## orthorhombic TeO2 (Pbca), N(Te) center
ML-r2SCAN+rVV10 with HSE06 band edges results
remark: further charges may be stable
acceptor level (0/1−) above Ev: 1.1 eV

## orthorhombic Ti3GeO8 (C222), Sm(Ti) center
ML-r2SCAN with HSE06 band edges results
remark: further charges may be stable; 4f levels left out
acceptor level (0/1−) above Ev: 1.1 eV